Surrogate-model predictions

[ML-estimated r²SCAN+rVV10] film of P6/mmm YCo5 (10-10) on Cmcm CrB (010): work of separation = 4.67 J/m²
[ML-estimated r²SCAN+rVV10] P63mc AlN(10-10) on P63/mmc BaAgSb(10-12): work of separation = 1.3 J/m²
[ML-estimated r²SCAN+rVV10] film of P-421c Pd4Se (001) on F-43m GaP (100) (remark: this method failed a lab check: work of separation): work of separation = 3.57 J/m²
[ML-estimated r²SCAN+rVV10] film of P4/nmm LaCuOSe (100) on Immm Sr2PdO3 (001): work of separation = 0.95 J/m²
[ML-estimated r²SCAN+rVV10] film of Pm-3m YbIn (100) on Cmcm FeAl6 (001): work of separation = 2.31 J/m²
[ML-estimated r²SCAN+rVV10] film of I41/amd Sn (101) on Pmmn CuTe (001): work of separation = 0.44 J/m²
[ML-estimated r²SCAN+rVV10] film of Pm-3m TiRu (110) on P3221 SiO2 (10-10) (remark: this method failed a lab check: work of separation): work of separation = 3.33 J/m²
[ML-estimated r²SCAN+rVV10] film of Im-3m Fe (100) on Pbca ZnAs (001) (remark: this method failed a lab check: work of separation): work of separation = 2.35 J/m²
[ML-estimated r²SCAN+rVV10] film of P63/mmc Ho (10-10) on I4/m Nb4N5 (100): work of separation = 3.71 J/m²
[ML-estimated r²SCAN+rVV10] film of Fm-3m RbI (100) on I4/mmm SnF4 (001): work of separation = 0.15 J/m²
[ML-estimated r²SCAN+rVV10] Pm-3m Ni3Si(100) on I-42d SiO2(001) (remark: this method failed a lab check: work of separation): work of separation = 2.43 J/m²
[ML-estimated r²SCAN+rVV10] film of P-43m Cu3TaS4 (100) on Pnma CaTiO3 (010): work of separation = 1.07 J/m²
[ML-estimated r²SCAN+rVV10] film of Fm-3m ScSe (100) on Pnma Bi2S3 (100) (remark: this method failed a lab check: work of separation): work of separation = 1.01 J/m²
[ML-estimated r²SCAN+rVV10] film of Pm-3m TiIr3 (100) on Pm-3m VIr3 (100): work of separation = 8.07 J/m²
[ML-estimated r²SCAN+rVV10] film of F-43m CuBr (110) on P63mc CdS (11-20): work of separation = 0.34 J/m²
[ML-estimated r²SCAN+rVV10] film of P-3m1 CaZn2As2 (0001) on Pnma GeS (001): work of separation = 0.4 J/m²
[ML-estimated r²SCAN+rVV10] Pm-3m NbRh3(110) on Im-3m Mo(111): work of separation = 5.43 J/m²
[ML-estimated r²SCAN+rVV10] B-ended aluminium diboride-structured TiB2 (0001) with a Sb (0001) overlayer (remark: this method has passed no lab check, and failed one on pairs that react): work of separation = 1.4 J/m²
[ML-estimated r²SCAN+rVV10] film of Fm-3m Au (110) on Cmcm HfGe2 (010): work of separation = 2.49 J/m²
[ML-estimated r²SCAN+rVV10] film of R-3m PtCoO2 (0001) on Fm-3m PbS (100) (remark: this method failed a lab check: work of separation): work of separation = 3.13 J/m²
[ML-estimated r²SCAN+rVV10] film of P4/nmm Ta2Se (001) on P-43m Cu3TaTe4 (110) (remark: this method failed a lab check: work of separation): work of separation = 0.36 J/m²
[ML-estimated r²SCAN+rVV10] film of Fm-3m GdSb (100) on Pm-3m MgAu (100): work of separation = 1.57 J/m²
[ML-estimated r²SCAN+rVV10] film of I4/mcm Ta2B (101) on I-42d CuBS2 (103) (remark: this method failed a lab check: work of separation): work of separation = 3.15 J/m²
[ML-estimated r²SCAN+rVV10] film of P21/c As2Se3 (010) on Fm-3m Mg2Sn (111): work of separation = 0.57 J/m²